Surrogate-model predictions

formula  method  remark  ideal work of separation [J/m²]
FePt(001) (P4/mmm)/WSi2(001) (I4/mmm) interface  estimated r²SCAN+rVV10  -  4.43
RbGeI3(100) (Pm-3m)/InAs(100) (F-43m) interface  estimated r²SCAN+rVV10  -  0.79
MnPd(110) (P4/mmm)/Cu(110) (Fm-3m) interface  estimated r²SCAN+rVV10  -  2.9
NbAs(103) (I4_1md)/Sn(101) (I4_1/amd) interface  estimated r²SCAN+rVV10  -  1.19
RbErO2(0001) (R-3m)/ScAl3C3(10-12) (P6_3/mmc) interface  estimated r²SCAN+rVV10  -  0.64
Na(110)/Ta2Si(112) interface  estimated r²SCAN+rVV10  this method has passed no lab check, and failed one on pairs that react  1.39
IrGe4(0001) (P3_121)/Cu2O(111) (Pn-3m) interface  estimated r²SCAN+rVV10  this method failed a lab check: work of separation  1.78
Ca(111) on AlF3(10−10) (rhombohedral trifluoride structure)  estimated r²SCAN+rVV10  this method failed a lab check: a work of adhesion's change between two substrates  1.76
ScAl3(110) (Pm-3m)/AuSn4(110) (Ccce) interface  estimated r²SCAN+rVV10  -  1.89
ZnO(11-20) (P6_3mc)/Mg2GeO4(111) (Fd-3m) interface  estimated r²SCAN+rVV10  -  1.8
MoTe2(001) (P2_1/m)/V2O5(001) (P2_1/m) interface  estimated r²SCAN+rVV10  this method failed a lab check: work of separation  0.33
NaCl(110) (Fm-3m)/NaI(110) (Fm-3m) interface  estimated r²SCAN+rVV10  -  0.27
Sb2S3(100) (Pnma)/BiFeO3(11-20) (R3c) interface  estimated r²SCAN+rVV10  -  0.57
TaB2(10-11) (P6/mmm)/MgTe(10-10) (P6_3mc) interface  estimated r²SCAN+rVV10  this method failed a lab check: work of separation  0.82
TiW(110) (Fd-3m) [bcc (110)]/CdTe(110) (F-43m) interface  estimated r²SCAN+rVV10  this method failed a lab check: work of separation  2.01
Co2Al9(001) (P2_1/c)/NaCl(100) (Fm-3m) interface  estimated r²SCAN+rVV10  this method failed a lab check: work of separation  0.34